Values estimated by a neural network for possibly hypothetical materials (not calculations).

We ran ML-HSE06 with spin–orbit coupling on GaAs/Si0.3125Ge0.6875 on GaAs(110) (remark: this method failed a lab check) and found that its valence band offset E_v(GaAs) − E_v(Si₀.₃₁₂₅Ge₀.₆₈₇₅) is -0.37 eV.
When In0.5Ga0.5As0.9375P0.0625/InP on GaSb(001) is calculated with ML-HSE06 with spin–orbit coupling (remark: this method failed a lab check), the valence band offset E_v(In₀.₅Ga₀.₅As₀.₉₃₇₅P₀.₀₆₂₅) − E_v(InP) is 0.39 eV.
When In0.1875Ga0.8125As0.9375P0.0625/Ge on Ge(110) is calculated with ML-HSE06 with spin–orbit coupling (remark: this method failed a lab check), the valence band offset E_v(In₀.₁₈₇₅Ga₀.₈₁₂₅As₀.₉₃₇₅P₀.₀₆₂₅) − E_v(Ge) is -0.50 eV.
When Mg₀.₈₁₂₅Zn₀.₁₈₇₅S/Al₀.₁₂₅In₀.₈₇₅As grown on In₀.₂₇Ga₀.₇₃As(001) is calculated with ML-HSE06 with spin–orbit coupling (remark: this method failed a lab check), the valence band offset E_v(Zn₀.₁₈₇₅Mg₀.₈₁₂₅S) − E_v(In₀.₈₇₅Al₀.₁₂₅As) is -2.26 eV.
We ran ML-HSE06 with spin–orbit coupling on Si/Ge₀.₉₀₆₂₅Si₀.₀₉₃₇₅ grown on Ge(110) (remark: this method failed a lab check) and found that its valence band offset E_v(Si) − E_v(Si₀.₀₉₃₇₅Ge₀.₉₀₆₂₅) is -0.51 eV.
When Si0.21875Ge0.78125/Si0.65625Ge0.34375 on Al0.25Ga0.75As(001) is calculated with ML-HSE06 with spin–orbit coupling (remark: this method failed a lab check), the valence band offset E_v(Si₀.₂₁₈₇₅Ge₀.₇₈₁₂₅) − E_v(Si₀.₆₅₆₂₅Ge₀.₃₄₃₇₅) is 0.25 eV.
When In0.1875Al0.375Ga0.4375As/ZnSe0.875Te0.125 on CdS0.6875Se0.3125(110) is calculated with ML-HSE06 with spin–orbit coupling (remark: this method failed a lab check), the valence band offset E_v(In₀.₁₈₇₅Al₀.₃₇₅Ga₀.₄₃₇₅As) − E_v(ZnSe₀.₈₇₅Te₀.₁₂₅) is 0.54 eV.
When GaN/In₀.₀₆₂₅Al₀.₆₈₇₅Ga₀.₂₅N grown on AlN(0001) is calculated with ML-HSE06 with spin–orbit coupling (remark: this method failed a lab check), the valence band offset E_v(GaN) − E_v(In₀.₀₆₂₅Al₀.₆₈₇₅Ga₀.₂₅N) is 0.48 eV.
When ZnSe/ZnS₀.₅₆₂₅Se₀.₁₈₇₅Te₀.₂₅ grown on GaAs(001) is calculated with ML-HSE06 with spin–orbit coupling (remark: this method failed a lab check), the valence band offset E_v(ZnSe) − E_v(ZnS₀.₅₆₂₅Se₀.₁₈₇₅Te₀.₂₅) is -0.25 eV.
When In₀.₅₆₂₅Al₀.₁₈₇₅Ga₀.₂₅As/Ga₀.₅In₀.₅As grown on InP(001) is calculated with ML-HSE06 with spin–orbit coupling (remark: this method failed a lab check), the valence band offset E_v(In₀.₅₆₂₅Al₀.₁₈₇₅Ga₀.₂₅As) − E_v(In₀.₅Ga₀.₅As) is -0.10 eV.
When AlSb/Al₀.₆₈₇₅In₀.₃₁₂₅As grown on InAs₀.₉₃₇₅Sb₀.₀₆₂₅(110) is calculated with ML-HSE06 with spin–orbit coupling (remark: this method failed a lab check), the valence band offset E_v(AlSb) − E_v(In₀.₃₁₂₅Al₀.₆₈₇₅As) is 0.37 eV.
We ran ML-HSE06 with spin–orbit coupling on Ge₀.₈₇₅Si₀.₁₂₅/GaP₀.₁₈₇₅As₀.₈₁₂₅ grown on GaAs(110) (remark: this method failed a lab check) and found that its valence band offset E_v(Si₀.₁₂₅Ge₀.₈₇₅) − E_v(GaAs₀.₈₁₂₅P₀.₁₈₇₅) is 0.58 eV.
When InP₀.₆₈₇₅Sb₀.₃₁₂₅/Ga₀.₃₁₂₅Al₀.₆₈₇₅As₀.₈₇₅Sb₀.₁₂₅ grown on GaAs(001) is calculated with ML-HSE06 with spin–orbit coupling (remark: this method failed a lab check), the valence band offset E_v(InSb₀.₃₁₂₅P₀.₆₈₇₅) − E_v(Ga₀.₃₁₂₅Al₀.₆₈₇₅As₀.₈₇₅Sb₀.₁₂₅) is 0.59 eV.
We ran ML-HSE06 with spin–orbit coupling on Al₀.₂₅In₀.₇₅As/AlSb₀.₈₁₂₅As₀.₁₈₇₅ grown on GaSb(001) (remark: this method failed a lab check) and found that its valence band offset E_v(In₀.₇₅Al₀.₂₅As) − E_v(AlAs₀.₁₈₇₅Sb₀.₈₁₂₅) is -0.16 eV.
When Cd₀.₆₈₇₅Zn₀.₃₁₂₅Se/Zn₀.₆₈₇₅Hg₀.₃₁₂₅Se grown on GaAs(110) is calculated with ML-HSE06 with spin–orbit coupling (remark: this method failed a lab check), the valence band offset E_v(Zn₀.₃₁₂₅Cd₀.₆₈₇₅Se) − E_v(Hg₀.₃₁₂₅Zn₀.₆₈₇₅Se) is -0.11 eV.
We ran ML-HSE06 with spin–orbit coupling on Cd0.3125Mg0.6875S0.8125Se0.1875/Al0.875Ga0.125As0.875Sb0.125 on InP(001) (remark: this method failed a lab check) and found that its valence band offset E_v(Cd₀.₃₁₂₅Mg₀.₆₈₇₅S₀.₈₁₂₅Se₀.₁₈₇₅) − E_v(Al₀.₈₇₅Ga₀.₁₂₅As₀.₈₇₅Sb₀.₁₂₅) is -1.75 eV.
When Ga₀.₆₈₇₅In₀.₃₁₂₅As/Ge grown on GaAs(001) is calculated with ML-HSE06 with spin–orbit coupling (remark: this method failed a lab check), the valence band offset E_v(In₀.₃₁₂₅Ga₀.₆₈₇₅As) − E_v(Ge) is -0.41 eV.
We ran ML-HSE06 with spin–orbit coupling on Zn₀.₆₈₇₅Mg₀.₃₁₂₅O/Mg₀.₁₈₇₅Cd₀.₀₆₂₅Zn₀.₇₅O grown on GaN(0001) (remark: this method failed a lab check) and found that its valence band offset E_v(Mg₀.₃₁₂₅Zn₀.₆₈₇₅O) − E_v(Mg₀.₁₈₇₅Cd₀.₀₆₂₅Zn₀.₇₅O) is -0.13 eV.
When Al₀.₃₇₅Ga₀.₆₂₅As₀.₈₇₅Sb₀.₁₂₅/Ga₀.₁₈₇₅Al₀.₈₁₂₅As grown on GaAs(001) is calculated with ML-HSE06 with spin–orbit coupling (remark: this method failed a lab check), the valence band offset E_v(Al₀.₃₇₅Ga₀.₆₂₅As₀.₈₇₅Sb₀.₁₂₅) − E_v(Al₀.₈₁₂₅Ga₀.₁₈₇₅As) is 0.51 eV.
When Al₀.₈₁₂₅In₀.₁₈₇₅As/AlSb grown on In₀.₁₂₅Ga₀.₈₇₅Sb(110) is calculated with ML-HSE06 with spin–orbit coupling (remark: this method failed a lab check), the valence band offset E_v(In₀.₁₈₇₅Al₀.₈₁₂₅As) − E_v(AlSb) is -0.36 eV.
We ran ML-HSE06 with spin–orbit coupling on Ga₀.₉₃₇₅In₀.₀₆₂₅As/Al₀.₈₁₂₅In₀.₁₈₇₅As grown on GaAs(001) (remark: this method failed a lab check) and found that its valence band offset E_v(In₀.₀₆₂₅Ga₀.₉₃₇₅As) − E_v(In₀.₁₈₇₅Al₀.₈₁₂₅As) is 0.41 eV.
We ran ML-HSE06 with spin–orbit coupling on ZnSe0.8125Te0.1875/In0.4375Al0.25Ga0.3125As0.4375P0.5625 on GaAs(001) (remark: this method failed a lab check) and found that its valence band offset E_v(ZnSe₀.₈₁₂₅Te₀.₁₈₇₅) − E_v(In₀.₄₃₇₅Al₀.₂₅Ga₀.₃₁₂₅As₀.₄₃₇₅P₀.₅₆₂₅) is -0.21 eV.
When Al₀.₂₅In₀.₇₅P/In₀.₈₁₂₅Al₀.₀₆₂₅Ga₀.₁₂₅As grown on Al₀.₇₅Ga₀.₂₅P(001) is calculated with ML-HSE06 with spin–orbit coupling (remark: this method failed a lab check), the valence band offset E_v(In₀.₇₅Al₀.₂₅P) − E_v(In₀.₈₁₂₅Al₀.₀₆₂₅Ga₀.₁₂₅As) is -0.77 eV.
We ran ML-HSE06 with spin–orbit coupling on Al0.875Ga0.125As/InP on GaAs(110) (remark: this method failed a lab check) and found that its valence band offset E_v(Al₀.₈₇₅Ga₀.₁₂₅As) − E_v(InP) is -0.24 eV.
We ran ML-HSE06 with spin–orbit coupling on In₀.₈₁₂₅Al₀.₁₂₅Ga₀.₀₆₂₅As/Ga₀.₃₇₅In₀.₆₂₅As grown on InAs(110) (remark: this method failed a lab check) and found that its valence band offset E_v(In₀.₈₁₂₅Al₀.₁₂₅Ga₀.₀₆₂₅As) − E_v(In₀.₆₂₅Ga₀.₃₇₅As) is -0.12 eV.
When Hg₀.₂₅Cd₀.₇₅Se₀.₀₆₂₅Te₀.₉₃₇₅/Mg₀.₈₇₅Hg₀.₁₂₅Te grown on CdTe(001) is calculated with ML-HSE06 with spin–orbit coupling (remark: this method failed a lab check), the valence band offset E_v(Hg₀.₂₅Cd₀.₇₅Se₀.₀₆₂₅Te₀.₉₃₇₅) − E_v(Hg₀.₁₂₅Mg₀.₈₇₅Te) is 0.60 eV.
We ran ML-HSE06 with spin–orbit coupling on InSb₀.₄₃₇₅P₀.₅₆₂₅/In₀.₈₁₂₅Al₀.₀₆₂₅Ga₀.₁₂₅Sb grown on InSb(001) (remark: this method failed a lab check) and found that its valence band offset E_v(InP₀.₅₆₂₅Sb₀.₄₃₇₅) − E_v(In₀.₈₁₂₅Al₀.₀₆₂₅Ga₀.₁₂₅Sb) is -0.11 eV.
We ran ML-HSE06 with spin–orbit coupling on Si0.59375Ge0.28125Sn0.125/Si0.375Ge0.625 on Ge0.9Sn0.1(001) (remark: this method failed a lab check) and found that its valence band offset E_v(Si₀.₅₉₃₇₅Ge₀.₂₈₁₂₅Sn₀.₁₂₅) − E_v(Si₀.₃₇₅Ge₀.₆₂₅) is -0.10 eV.
When InP/Si₀.₅Ge₀.₃₇₅Sn₀.₁₂₅ grown on InP(001) is calculated with ML-HSE06 with spin–orbit coupling (remark: this method failed a lab check), the valence band offset E_v(InP) − E_v(Si₀.₅Ge₀.₃₇₅Sn₀.₁₂₅) is -0.76 eV.
When In₀.₆₈₇₅Al₀.₀₆₂₅Ga₀.₂₅As/In₀.₄₃₇₅Al₀.₁₈₇₅Ga₀.₃₇₅As₀.₃₇₅P₀.₆₂₅ grown on InP(110) is calculated with ML-HSE06 with spin–orbit coupling (remark: this method failed a lab check), the valence band offset E_v(In₀.₆₈₇₅Al₀.₀₆₂₅Ga₀.₂₅As) − E_v(In₀.₄₃₇₅Al₀.₁₈₇₅Ga₀.₃₇₅As₀.₃₇₅P₀.₆₂₅) is 0.29 eV.
We ran ML-HSE06 with spin–orbit coupling on Ga₀.₆₈₇₅In₀.₃₁₂₅As/Ga₀.₆₈₇₅In₀.₃₁₂₅P grown on GaAs(001) (remark: this method failed a lab check) and found that its valence band offset E_v(In₀.₃₁₂₅Ga₀.₆₈₇₅As) − E_v(In₀.₃₁₂₅Ga₀.₆₈₇₅P) is 0.53 eV.
When Ga₀.₆₂₅Al₀.₃₇₅Sb/ZnTe grown on In₀.₃₁₂₅Ga₀.₆₈₇₅Sb(110) is calculated with ML-HSE06 with spin–orbit coupling (remark: this method failed a lab check), the valence band offset E_v(Al₀.₃₇₅Ga₀.₆₂₅Sb) − E_v(ZnTe) is 0.62 eV.